Note: every value here is a machine-learned estimate of the named method's result; none was calculated or measured. Some random noise has been added.

Estimated r2SCAN predicts the interface segregation energy for Zn on the Si sublattice at the Si(001) face beneath a layer of BaSi6 (remark: an idealized interface) to be -1.84 eV.
The entry for an interface between V3Si and SiGe(001) containing Nb at an interstitial site (remark: an idealized interface) records the estimated r2SCAN best-site segregation energy as -2.7 eV.
Result for one Sc atom in an interstitial position at the junction of Sb and Si(001) (remark: an idealized interface), estimated r2SCAN level, dopant segregation energy (best interface site relative to the semiconductor interior, negative if the interface is preferred): about -2.0 eV.
The estimated r2SCAN data give the minimum segregation energy (interface minus semiconductor interior, at the most favourable site) for one Nb atom in an interstitial position sitting between the Hf5Ga3 film and the Si(001) surface (remark: an idealized interface) as about -2.21 eV.
Method: estimated r2SCAN; property: segregation energy per dopant atom; structure: the Zn_i defect at the plane of contact between Mo3Ge and Ge(001) (remark: an idealized interface); value: about -2.41 eV.
The best-site segregation energy (interface minus semiconductor interior) obtained with estimated r2SCAN for a single B interstitial placed at the Cr-on-Si(001) interface (remark: an idealized interface) is about -3.5 eV.
Note on a single Bi atom replacing Si located at the Si(001)/Ta2Co (relaxed from COD 1524529) boundary (remark: an idealized interface): best-site segregation energy with estimated r2SCAN is about -1.09 eV.
The estimated r2SCAN functional places the segregation energy for one Sn atom in place of a host Si atom in the interfacial region of LaSi/SiGe(001) (remark: an idealized interface) at about -0.6 eV.
For a substitutional N atom at the buried interface of Ta2Si-covered Si(001) (remark: an idealized interface), the best-site segregation energy expected from estimated r2SCAN is -2.29 eV.
